These calculated values have been blurred a little, so none is exact.

We report the approximate r2SCAN (VASP, on a learned potential's structure, coarse mesh) segregation energy per defect for the Cu Σ11(113) GB with C segregated to interstitial site 1 in a 2× supercell as -1.43 eV.
Next is a gold(111)/ceria(110) stack, where approximate r2SCAN+rVV10 with HSE06 band edges puts the electron barrier at 1.44 eV.
The approximate DFT-r2SCAN value of the binding energy (positive if they attract) (Zr_Si(0) + Cu_i(-1) → Zr_Si–Cu_i(-1)) for a zirconium substitutional on silicon complexed with copper at an interstitial site in alpha-quartz silicon dioxide (P3<sub>2</sub>21) (remark: the host may rearrange around Zr_Si–Cu_i(-1); the host may rearrange around Cu_i(-1)) is 1.14 eV.
According to approximate r2SCAN+rVV10 with HSE06 band edges, the hole barrier for Pm-3m TiRu(100) on Fm-3m RbBr(100) (remark: this method failed a lab check: a barrier's change between two metals on one substrate) equals about 4.5 eV.
Approximate DFT-r2SCAN puts the transition level above valence band (0/-1) for a zirconium substitutional on hafnium in o-hafnium dioxide (Pca2<sub>1</sub>) at about 4.5 eV.
